Estimated by a model fitted to DFT

[ML-r2SCAN] fluorite CaF2, Zr_int, q = +2: migration barrier = 2.19 eV